| formula | space group | method | static permittivity |
|---|---|---|---|
| tetragonal Hf2(SiN2)F6 | P42/mcm | ML-r2SCANh | 11.9 |
| tetragonal CaAg2HfO4 | I4122 | ML-r2SCANh | 12.2 |
| cubic Sc6Zn2CdS12 | Fd-3m | ML-r2SCAN meta-GGA | 15.9 |
| CoAuBr6 | P-1 | ML-r2SCAN+U+rVV10 and HSE06 | 7.5 |
| Na3Li2Au3Ti4O12 | C2/m | ML-r2SCANh | 19.6 |
| tetragonal Ge2SiO6 | P42/mnm | ML-r2SCAN meta-GGA | 11.7 |
| Tl2Cd4Te5O17 | P-4 | ML-r2SCAN and HSE06 | 17.4 |
| Li5YS4 | P2/m | ML-HSEsol | 12.2 |
| monoclinic Ra3Te6As2O3 | P2/m | ML-r2SCAN and r2SCAN+rVV10 | 22.4 |
| monoclinic AgAlTeS | Cc | ML-r2SCAN meta-GGA | 9.0 |
| triclinic Ba3Al2O6 | P-1 | ML-r2SCAN meta-GGA | 13.9 |
| orthorhombic NiLu2Te4 | Pnma | ML-r2SCAN meta-GGA | 18.9 |
| orthorhombic Ca2SnO4 | Imma | ML-r2SCANh | 9.1 |
| rhombohedral Sr4Te3S | R-3m | ML-r2SCAN and r2SCAN+rVV10 | 10.8 |
| hexagonal Cs6CdSe4 | P63mc | ML-r2SCAN meta-GGA | 8.0 |
| monoclinic La2Ti4O11 | C2/c | ML-r2SCANh | 28.8 |